According to ML-DFT-HSE06, substitutional Zn on the Mg site (ZnMg) in CdMgTe2 in R3m, No. 160 (remark: further charges may be stable) has a (0/+) level relative to the valence band maximum of 0.0 eV. According to ML-DFT-r2SCAN, Al4VTiB12 in P6mm, No. 183 has a bulk modulus B of 204 GPa. At the ML-DFT-r2SCAN level, amorphous Ba66Ta34 oxide (remark: a learned potential made the glass) shows a static relative permittivity εr of 15. At the ML-DFT-r2SCAN level, SnScCuTe3 in Pnma, No. 62 (remark: without LO-TO splitting) shows a highest optical phonon frequency at Γ of 221 1/cm. At the ML-DFT-r2SCAN level, amorphous Sb58Sn29Ge13 oxide (remark: a learned potential made the glass) shows a static relative permittivity εr of 14. According to ML-DFT-r2SCAN, the (100) surface of Dy2(CrO4)3 in Pbcn (remark: 4f levels left out) has an ionization potential (IP) of 8.1 eV. According to ML-r2SCAN+rVV10 with HSE06 band edges, the MgRh2O4(110)/MoSe2(0001) interface has a VBO (MgRh2O4 − MoSe2) of -0.6 eV. At the ML-DFT-r2SCAN level, Al7Se10 in R32, No. 155 shows an elastic shear modulus of 19 GPa.